Properties predicted by machine learning (not calculations):

[ML-r2SCAN meta-GGA] Al3Ga5Sb7Pd20 (No. 148): interband ε2 at 0.5 eV = 81
[ML-r2SCAN meta-GGA] MoGe5 (R-3c): interband ε2 at 0.5 eV = 23.5
[ML-r2SCAN meta-GGA] BiGaPt4Sc2 (No. 38): interband ε2 at 0.5 eV = 40.1
[ML-r2SCAN meta-GGA] LaNi3Sn9 (R32): interband ε2 at 0.5 eV = 94
[ML-r2SCAN meta-GGA] PtAgIn11BeBa (No. 12): interband ε2 at 0.5 eV = 129
[ML-r2SCAN meta-GGA] AuZn10HfCa4Sr (No. 99): interband ε2 at 0.5 eV = 90
[ML-r2SCAN+rVV10] As3Ca2Bi4 (No. 12): interband ε2 at 0.5 eV = 39.0
[ML-r2SCAN meta-GGA] Sr2Pt4NiGa3 (P-4m2): interband ε2 at 0.5 eV = 76
[ML-r2SCAN meta-GGA] Ga2CrRh5B2 (P4/mbm): interband ε2 at 0.5 eV = 47
[ML-r2SCAN meta-GGA] BaLa2Rh9 (P4/mmm): interband ε2 at 0.5 eV = 81
[ML-r2SCAN meta-GGA] BaYSi6 (P-6m2): interband ε2 at 0.5 eV = 53
[ML-r2SCAN meta-GGA] Mo2Si5Ru (No. 55): interband ε2 at 0.5 eV = 22.1
[ML-r2SCAN meta-GGA] Si2Zn2Ga3 (C2/m): interband ε2 at 0.5 eV = 64
[ML-r2SCAN meta-GGA] FeZnMgSrP (No. 59): interband ε2 at 0.5 eV = 26.8
[ML-r2SCAN meta-GGA] Sm4C3N (No. 166): interband ε2 at 0.5 eV = 22.3
[ML-r2SCAN meta-GGA] RhGa3Co2Sr2 (No. 8): interband ε2 at 0.5 eV = 49
[ML-r2SCAN meta-GGA] ZnPtRhNi (No. 216): interband ε2 at 0.5 eV = 41.8
[ML-r2SCAN meta-GGA] InAgSc2 (No. 123): interband ε2 at 0.5 eV = 27.9
[ML-r2SCAN meta-GGA] Zr16SiSnGe3Sb3 (Imm2): interband ε2 at 0.5 eV = 62
[ML-r2SCAN meta-GGA] AlZnRhSc (No. 216): interband ε2 at 0.5 eV = 15.9
[ML-r2SCAN meta-GGA] Bi3Sn3Sc12B4C2 (No. 187): interband ε2 at 0.5 eV = 39.2
[ML-r2SCAN meta-GGA] InMn4Ti (No. 216): interband ε2 at 0.5 eV = 71
[ML-r2SCAN meta-GGA] Fe2NiAl3 (P4/mmm): interband ε2 at 0.5 eV = 54
[ML-r2SCAN meta-GGA] Au3Ca (No. 99): interband ε2 at 0.5 eV = 37.2